Surrogate-model predictions

ML-estimated r²SCAN gives Re diffusing interstitially in zinc-blende BN (singly positive) a migration barrier of 2.28 eV.
ML-estimated r²SCAN predicts that Lu migration by the vacancy mechanism in Al2O3 [C2/m] (θ-phase, on Al's site, paired with a vacancy of Al, charge -3) has a migration barrier of 2.78 eV.
ML-r²SCAN gives Sn diffusing interstitially in garnet Al₅Y₃O₁₂ (net charge +4) a migration barrier of 1.67 eV.
ML-r²SCAN predicts that vanadium diffusing interstitially in bulk 2H-WS₂ (singly positive) has a migration barrier of 1.18 eV.
estimated r²SCAN predicts that As diffusing interstitially in 4H-SiC (singly positive) has a migration barrier of 2.28 eV.
surrogate r²SCAN predicts that S migration by the vacancy mechanism in C [Fd-3m] (diamond-cubic, on C's site, paired with a vacancy of C, charge +2) has a migration barrier of 7.46 eV.
estimated HSE06 gives Fe diffusing interstitially in MgO (magnesium oxide) (triply positive) a migration barrier of 0.86 eV.
estimated r²SCAN gives Bi diffusing interstitially in ordered zinc-blende SiGe (triply positive) a migration barrier of 1.73 eV.
surrogate HSE06 gives Sb diffusing interstitially in rhombohedral AlLaO₃ (singly positive) a migration barrier of 1.13 eV.
ML-r²SCAN gives migration of the Na(Nb)–Vac(Nb) pair in Nb a migration barrier of 1.07 eV.
ML-predicted HSE06 gives He diffusing interstitially in AlAs (aluminum arsenide) (net charge 0) a migration barrier of 0.87 eV.
surrogate r²SCAN gives Mg diffusing interstitially in tetragonal SnO (doubly positive) a migration barrier of 0.64 eV.